These calculated values have been blurred a little, so none is exact.

In approximate DFT (r2SCAN), the upper-bound estimate of the three-dimensional migration energy barrier associated with interstitial fluorine (F_i) diffusion in hexagonal La2O3 (1- charge state) is about 2.19 eV.
Modelling R3m NiS(02-21) on P63/m LaBr3(11-20) (remark: this method failed a lab check: work of separation) with approximate r²SCAN+rVV10, one finds that the interfacial work of separation is 0.1 J m-2.
The value we adopt for the approximate r²SCAN+rVV10 with HSE06 band edges E_c(HfO2) - E_c(ZrO2) of the HfO2 (101) [P42/nmc]/ZrO2 (111) [Fm-3m] heterojunction is about 0.63 eV.
Based on approximate r²SCAN+rVV10 with HSE06 band edges, the E_F − E_v at the interface for ZrB12 (100) [Fm-3m]/ZrO2 (100) [Pca21] (remark: this method failed a lab check: a barrier's change between two metals on one substrate) is estimated at 3.82 eV.
At the approximate DFT (r2SCAN) level, the grain boundary segregation energy for the lowest-energy site for the Ni(W) alloy at 700 K is about -0.27 eV.
Checked the approximate r²SCAN+rVV10 with HSE06 band edges E_v(AlP) - E_v(InGaAs2) for F-43m AlP(100) on P-4m2 InGaAs2(001) [zincblende (100)] and got about -0.79 eV.
For the unrelaxed work of separation of a crystalline HfTa/a-Al2O3 stack, interfacial oxygen 2 nm⁻² (remark: a learned potential made the glass), approximate DFT (r2SCAN) yields about 2.51 J m-2.
The value we adopt for the approximate r²SCAN+rVV10 unrelaxed work of separation W_sep of single-layer ZrS2 in contact with W (110) (remark: the sheet didn't stay whole) is about 2.91 J m-2.
What does approximate r²SCAN+rVV10 with HSE06 band edges give for the E_v(RbAu) - E_v(RuSb2) of Pm-3m RbAu(110) on Pnnm RuSb2(110)? about 0.7 eV.
Modelling the Si0.5Ge0.5/Si(110) heterojunction with Tl on an interfacial Ge or Si site (1.19·10¹⁴ at./cm²) (remark: the alloy is an ordered stand-in) with approximate hybrid DFT (HSE06), one finds that the energy difference ΔE (Si site in the 2nd Si0.5Ge0.5 atomic plane minus main interfacial site) is about 0.01 eV.
The E_c(β-In0.25Ga1.75O3) - E_c(β-Al0.25In0.5Ga1.25O3) obtained with approximate dielectric-dependent hybrid + spin-orbit coupling for the β-Al0.25In0.5Ga1.25O3/β-In0.25Ga1.75O3 heterojunction (substrate: β-Al0.25In0.5Ga1.25O3(−201)) is 0.2 eV.
We report the approximate hybrid DFT (HSE06) E(1-/3-) - E_VBM for the Mg_Hf-Y_Hf complex in monoclinic HfO2 as about 1.49 eV.
The E_c − E_F at the interface obtained with approximate r²SCAN with HSE06 band edges for LaSi2 on β-Ga2O3 (001) (remark: this method failed its lab check) is about -0.23 eV.
For Cl as an interstitial at the interface of In0.25Ga0.75N on GaN(0001) (2.85×10¹⁴ per cm²), we find the approximate hybrid DFT (HSE06) impurity energy difference (In0.25Ga0.75N bulk minus GaN bulk) to be -0.85 eV.
We consider the Al(Co) alloy at 850 K, for which the approximate DFT (r2SCAN) grain boundary segregation energy for the lowest-energy site is about -1.1 eV.
